Machine-learning estimates, not calculations

compound & symmetry & case & functional & result \\
\hline
ferroelectric orthorhombic HfO2 & - & complex formed by a C atom occupying an O lattice site and a Be atom occupying a Hf lattice site & estimated HSE06 & binding energy (positive if they attract) (Be_Hf(-2) + C_O(+2) → Be_Hf–C_O(0)) 2.72 eV \\
wurtzite GaN & P63mc & Ge on Ga's site next to Y on Ga's site & ML-HSE06 & binding energy (positive if they attract) (Fermi level at the valence band's top) 0.06 eV \\
alpha-Al2O3 & R-3c, no. 167 & complex formed by an In atom occupying an Al lattice site and a Hf atom occupying an Al lattice site & estimated HSE06 & binding energy (positive if they attract) (Hf_Al(-1) + In_Al(0) → Hf_Al–In_Al(-1)) 1.48 eV \\